# Properties predicted by machine learning for known or invented materials (not simulated directly)

Calculations on tetragonal Ba2Ac5In5Sb4Te8 (P4/mmm, tetragonal) with ML-r2SCAN (remark: without LO-TO splitting) yield a highest optical phonon frequency at Γ of 169 cm-1.
With ML-r2SCANh, we obtain for Nd11Ta3Ti3O30 (C2/m) (remark: without LO-TO splitting) a highest optical phonon frequency at Γ of 847 cm-1.